Crystal	Space group	System	Method	Remark	Result
In6GaAs3P4	No. 115	phosphorus vacancy defect, in the growth that favours it most	ML-r²SCAN+rVV10 with HSE06 band edges	further charges may be stable	formation energy for EF in the middle of the band gap 1.79 eV
HfTiO4	P-1	interstitial Sc	an ML model of the study of a defect (r²SCAN, against HSE06's band edges)	further charges may be stable	defect formation energy (DFE) with EF at the center of the band gap, under defect-favoring growth conditions -0.03 eV
lanthanum vanadate	No. 141	molybdenum substitutional on vanadium	an ML model of the study of a defect (r²SCAN, against HSE06's band edges, with one trapped carrier's self-interaction removed)	further charges may be stable	defect formation energy (DFE) with EF at the center of the band gap, under defect-favoring growth conditions -1.24 eV
antimony sulfate	No. 14	hydrogen interstitial, in the growth that favours it most	ML-r²SCAN with HSE06 band edges	further charges may be stable	formation energy for EF in the middle of the band gap 0.94 eV
Ru2SeS3	No. 4	rhodium substitutional on ruthenium	an ML model of the study of a defect (r²SCAN, against HSE06's band edges)	further charges may be stable	defect formation energy (DFE) with EF at the center of the band gap, under defect-favoring growth conditions 0.10 eV
NZP-type SrZr4(PO4)6	-	chlorine substitutional on oxygen, in the growth that favours it most	ML-r²SCAN with HSE06 band edges	further charges may be stable	formation energy for EF in the middle of the band gap 1.05 eV
MgB7	Imma	Ni on Mg's site	an ML model of the study of a defect (r²SCAN, against HSE06's band edges)	further charges may be stable	defect formation energy (DFE) with EF at the center of the band gap, under defect-favoring growth conditions 1.35 eV
Ge2TeSe	No. 6	tin substitutional on germanium, in the growth that favours it most	ML-r²SCAN+rVV10 with HSE06 band edges	further charges may be stable	formation energy for EF in the middle of the band gap 0.13 eV
CZTSe	No. 82	manganese substitutional on zinc, in the growth that favours it most	ML-r²SCAN with HSE06 band edges	further charges may be stable	formation energy for EF in the middle of the band gap -0.02 eV
ZnBeTe2	Pmn21	Li on Be's site, in the growth that favours it most	ML-r²SCAN+rVV10 with HSE06 band edges	further charges may be stable	formation energy for EF in the middle of the band gap -0.50 eV
Li8TaSb7O24	No. 146	germanium substitutional on antimony, in the growth that favours it most	ML-r²SCAN with HSE06 band edges	further charges may be stable	formation energy for EF in the middle of the band gap 1.46 eV
InPS4	No. 20	silver interstitial	an ML model of the study of a defect (r²SCAN+rVV10, against HSE06's band edges)	further charges may be stable	defect formation energy (DFE) with EF at the center of the band gap, under defect-favoring growth conditions 0.77 eV
cadmium silicon arsenide	No. 122	arsenic self-interstitial, in the growth that favours it most	ML-r²SCAN with HSE06 band edges	further charges may be stable	formation energy for EF in the middle of the band gap 2.84 eV
alpha-dibismuth trimolybdenum dodecaoxide	-	chromium substitutional on bismuth	an ML model of the study of a defect (r²SCAN, against HSE06's band edges)	further charges may be stable	defect formation energy (DFE) with EF at the center of the band gap, under defect-favoring growth conditions 1.81 eV
YIn3N4	No. 8	hydrogen interstitial	an ML model of the study of a defect (r²SCAN, against HSE06's band edges)	further charges may be stable	defect formation energy (DFE) with EF at the center of the band gap, under defect-favoring growth conditions -0.09 eV